Surrogate-model predictions for known or invented materials:

a (10-10)-oriented trigonal CuPd2Sr3 surface (P-3m1) was studied in ML-r²SCAN, where its E_vac − E_F equals 2.31 eV.
a (100)-oriented monoclinic LaNiSi2 surface (P21/m) was studied in ML-r²SCAN, where its E_vac − E_F equals 3.13 eV.
Within ML-r²SCAN, a (110)-oriented tetragonal B30Fe2TaY7 surface (P4/mbm) is found to have an E_vac − E_F of 3.82 eV.
Within ML-r2SCAN+rVV10, a (141)-oriented tetragonal OZr3 surface (P42/n) is found to have an E_vac − E_F of 3.45 eV.